Learned estimates of DFT results for known or invented materials.

We ran ML-r²SCAN+U on tetragonal KFeNiPbCl₈ (I4₁/a) and found that its mh is 7 mₑ. We ran ML-DFT (r2SCAN) on a BaY gate electrode on a-ZrO₂ (remark: a learned potential made the glass) and found that its ideal work of separation with unrelaxed surfaces is 3.3 J/m2. We ran ML-hybrid DFT (HSE06) on tetragonal Rb₂NiPt₅ (P4/mmm) and found that its predicted energy band gap is 0.0 eV. We ran ML-r²SCAN+U and HSE06 on orthorhombic BiCoSnO₄ (Imma) and found that its static εr is 19. When Se₈₇Te₉Si₄ glass is calculated with ML-r²SCAN+rVV10 (remark: a learned potential made the glass), the E is 12 GPa. We ran ML-r²SCAN with HSE06 band edges on Ca on Ba's site in Ba3Sr4O7 (Immm) (in the growth that favours it most) (remark: further charges may be stable) and found that its ΔHf (EF = E_VBM + Eg/2) is 0.3 eV. We ran ML-r²SCAN+rVV10 with HSE06 band edges on the Zn₂SiO₄(213̄1)/CrSBr(001) heterointerface and found that its valence band offset ΔEv (positive if lower in CrSBr) is -0.4 eV. When Ga migration by the interstitial mechanism in InGaSb2 (P-4m2) (charge: 3, path: the easiest) is calculated with ML-r²SCAN+rVV10 on a learned potential's paths, the activation energy for migration is 0.8 eV. We ran ML-r²SCAN+U on monoclinic CrP₄O₁₁ (P2₁/c) and found that its formation energy per atom is -2.3 eV atom⁻¹. When the (010) surface of AlAsO4 (P21) is calculated with an ML model of the study of adsorption in HSE06+D4 (starting from r²SCAN's structures), the H adsorption energy (HSE06+D4) is -0.2 eV. When the AlAsP (31.25% P)/In₀.₁₂₅Al₀.₈₇₅As₀.₀₆₂₅P₀.₉₃₇₅ heterojunction on InP(001) is calculated with ML-HSE06+SOC (remark: this method failed a lab check), the conduction band offset ΔEc (positive if lower in AlAs₀.₆₈₇₅P₀.₃₁₂₅) is -0.1 eV. We ran ML-r²SCAN, quasi-harmonic to first order on orthorhombic Zr₇Sc₁₂Ga₄Si₂₁ (Pmm2) and found that its r2SCAN-calculated average linear thermal expansivity at T = 300 K is 10 ppm/K. When AlIn2Fe3Ni6 (P1) is calculated with ML-DFT (r2SCAN), the elastic shear modulus is 56 GPa. We ran ML-r²SCAN and r²SCAN+rVV10 on SnPb3Se12 (P21/m) and found that its static εr is 31. We ran ML-HSE06+SOC on In0.1875Ga0.8125Sb/In0.8125Al0.1875As on In0.4375Al0.5625As(001) (remark: this method failed a lab check) and found that its valence band offset ΔEv (positive if lower in In₀.₈₁₂₅Al₀.₁₈₇₅As) is 1.0 eV. When monoclinic Zn₉Ni₂Sn₂Au₉ (C2/m) is calculated with ML-DFT (r2SCAN), the K0 is 116 GPa. When Bi₂Se₃(0001) covered by Ga₂AsP(001) [zincblende (100)] is calculated with ML-r²SCAN+rVV10 (remark: this method failed a lab check), the work of separation W_sep is 0.4 J/m2. We ran ML-DFT (r2SCAN) on tetragonal Fe₃AlSi₂ (P4/mmm) and found that its K0 is 251 GPa. We ran ML-r²SCAN+rVV10 on monolayer GaTe in contact with Os(0001) and found that its work of separation without relaxation is 1.2 J/m2. We ran ML-r²SCAN+rVV10 on a learned potential's paths on Zn migration by the vacancy mechanism in ZnIn2SnAs4 (I-42m) (charge: 2, path: the easiest) and found that its activation energy for migration is 2.1 eV. We ran an ML model of a dielectric-dependent hybrid+SOC on the β-(Al₀.₃₇₅Ga₀.₆₂₅)₂O₃/β-(Al₀.₇₅Ga₀.₂₅)₂O₃ heterojunction on β-Al₀.₅Ga₁.₅O₃(2̄01) (remark: this method failed a lab check) and found that its conduction band offset ΔEc (positive if lower in β-Al₀.₇₅Ga₁.₂₅O₃) is 0.6 eV. We ran ML-DFT (r2SCAN) on neutral V_Rh in rhombohedral CaRh₃ (R3̄m) (rhodium chemical potential at its upper limit) and found that its formation energy is 1.0 eV. We ran ML-r²SCAN+rVV10 with HSE06 band edges on the BaCu₂S₂(100)/tetragonal BaTiO₃(110) heterointerface and found that its valence band offset ΔEv (positive if lower in BaTiO₃) is 2.7 eV. We ran ML-r²SCAN with HSE06 band edges on the AlSb(001)/AuCu interface (remark: this method failed a lab check) and found that its electron injection barrier is 1.0 eV. When B in Al at 900 K is calculated with ML-DFT (r2SCAN), the ΔG_seg at grain boundaries is -0.8 eV. When an orthorhombic La₄O₄S₃(001) slab (Amm2) (from the bulk band edges) is calculated with ML-DFT (r2SCAN), the ionization potential is 5.7 eV. We ran ML-r²SCAN with HSE06 band edges on the α-Ga₂O₃(0001)/LaB₆ interface (remark: this method failed a lab check) and found that its electron injection barrier is 0.3 eV. We ran ML-r²SCAN+rVV10 on α-W(100) covered by AlB₂(0001) (remark: this method failed a lab check) and found that its work of separation W_sep is 5.4 J/m2. When trigonal Ba₅Ga₄Ge₂O₇ (P3̄1c) is calculated with ML-DFT (r2SCAN), the elastic shear modulus is 38 GPa. When Li on Zn's site in CdZn3Se4 (P-43m) is calculated with ML-hybrid DFT (HSE06) (remark: further charges may be stable), the (0/-) charge transition level above the VBM is 0.1 eV. We ran ML-hybrid DFT (HSE06) on triclinic K₃AlSiO₄(CO₃) (P1̄) and found that its predicted energy band gap is 5.9 eV. When Te on Sb's site in ZnSb2 (P43212) is calculated with ML-r²SCAN with HSE06 band edges (remark: further charges may be stable), the (+/0) charge transition level above the VBM is 1.0 eV.